Estimates, from a fitted model

Columns: ML-estimated volume per atom [Å³/atom]; ML-estimated bulk modulus [GPa]
Cu1 K1 N1 O4 is 14.2 29.0
Co1 O9 Si2 Tm2 Zn1 is 11.3 154
CoEu0.05O2.982Sm0.95 is 10.6 185
Al1 Ca1 H1 Sn1 is 21 42.5
RbH4SVO4 is 13.6 19.2
Li6Cu3Bi4O12 is 12.5 58
Sr2CCl2O3 is 17.5 45.1
Co4 K1 O12 Ta3 is 11.7 153